Estimates, from a fitted model

For each compound: ML-estimated bulk modulus [GPa]; ML-estimated Debye temperature [K]; ML-estimated heat conductivity [W/(cm K)]; ML-estimated highest zone-centre phonon frequency [cm⁻¹]; ML-estimated volume per atom V₀ [Å³/atom]
CsC<sub>3</sub> (I4<sub>1</sub>/a, #88) 21.2 167 0.0313 2427 25
Ni<sub>3</sub>Sb<sub>4</sub>O<sub>10</sub> (P2<sub>1</sub>/c, #14) 70 338 0.0337 746 13.7
ScYbO<sub>3</sub> 177 496 0.0431 660 12.0
Nb<sub>2</sub>Br<sub>0.9</sub>O<sub>0.1</sub> 86 239 0.0236 400 20
Ni<sub>0.69</sub>Zn<sub>0.31</sub>O 186 544 0.094 541 9.4
LuVS4 54 249 0.0252 463 22
PbTiO<sub>4</sub> 178 433 0.054 770 12.0
Au<sub>0.11</sub>Pd<sub>0.89</sub>Te<sub>2</sub> 62 207 0.151 185 24